Estimated by a model fitted to DFT

Formula  Theory  Remark  Interfacial work of separation [J m-2]
La (111) on Li2O (111) (antifluorite structure)  ML-r2SCAN+rVV10  this method failed a lab check: a work of adhesion's change between two substrates  0.6
cubic CaF2 (111) with an orthorhombic ScGe (001) overlayer  ML-r2SCAN+rVV10  this method failed a lab check: work of separation  0.7
cubic YSe (100) with an α-Ta (100) overlayer  ML-r2SCAN+rVV10  -  1.8